At the ML-DFT (r2SCAN) level, Y5Fe5Cu2 [C2/m, no. 12] shows a modulus of rigidity (G) of 29.9 GPa.
At the ML-r²SCAN+rVV10 level, PbPdCl [C2, no. 5] shows a modulus of rigidity (G) of 13.5 GPa.